ML estimates.

With ML-r²SCAN, we obtain for BiCs2F5 (Pnma) a distance to the next conduction band of 0.01 eV.

With ML-r²SCAN, we obtain for InRuO4 (Pbcn) a distance to the next conduction band of 0.01 eV.